crystal	method	remark	density [g/cm³]
a-Ge0.61Si0.24Ti0.08Bi0.07O1.96	ML-r²SCAN+rVV10	a learned potential made the glass	3.57
amorphous silicon boron titanium oxynitride (B/(Si+B+Ti) = 0.24, Ti/(Si+B+Ti) = 0.07, N/(N+O) = 0.47)	ML-r²SCAN+rVV10	a learned potential made the glass	2.62
a-Zn0.54Mg0.28Ga0.18O1.09	ML-r²SCAN+rVV10	a learned potential made the glass	4.75
a-Mg0.73La0.27O1.13	ML-r²SCAN+rVV10	a learned potential made the glass	4.27